According to ML-r2SCAN, Sr3RhBi (Fmmm) has a ħω_p of 1.63 eV.